Surrogate-model predictions

formula, method, remark, work per unit area to separate the interface into two free surfaces [J/m^2]
trigonal SiO2(10-10) covered by rhombohedral HgIn(01-12), ML-estimated r2SCAN+rVV10, this method failed a lab check: work of separation, 1.6
orthorhombic TiGe2(111) covered by cubic TaN(100), ML-estimated r2SCAN+rVV10, -, 2.1
cubic TlBr(110) covered by tetragonal La2Pd2O5(100), ML-estimated r2SCAN+rVV10, -, 0.8
cubic CuI(100) covered by marcasite-type CuSe2(101), ML-estimated r2SCAN+rVV10, this method failed a lab check: work of separation, 0.5
trigonal Nd2O2Se(0001) covered by hexagonal Sc2O2S(0001), ML-estimated r2SCAN+rVV10, -, 1
tetragonal Ba2TiSi2O8(100) covered by kagome CoSn(10-10), ML-estimated r2SCAN+rVV10, this method failed a lab check: work of separation, 1
rock-salt KH(110) covered by tetragonal TmOI(001), ML-estimated r2SCAN+rVV10, -, 0.2
Pbcn V2C(010) on R-3 NiTiO3(0001), ML-estimated r2SCAN+rVV10, this method failed a lab check: work of separation, 2.5
hexagonal WC(10-11) covered by orthorhombic Y3Ge4(001), ML-estimated r2SCAN+rVV10, -, 3.4
marcasite-type OsSb2(110) covered by fcc Ac(110), ML-estimated r2SCAN+rVV10, this method failed a lab check: work of separation, 2.6
tetragonal LaOF(101) covered by WC-type MoP(0001), ML-estimated r2SCAN+rVV10, this method failed a lab check: work of separation, 1.3
Pnma Pd3B(001) on Fm-3m Co2MnSi(110), ML-estimated r2SCAN+rVV10, -, 3.8
bcc V(110) covered by C15 MgCu2(110), ML-estimated r2SCAN+rVV10, -, 3.6
cubic RuAl(111) covered by rhombohedral Y2C(10-14), ML-estimated r2SCAN+rVV10, -, 3.8
trigonal PtS2(0001) covered by A15 Cr3Si(100), ML-estimated r2SCAN+rVV10, this method failed a lab check: work of separation, 2.4
cubic Ir(100) covered by monoclinic HfTe3(001), ML-estimated r2SCAN+rVV10, -, 1.9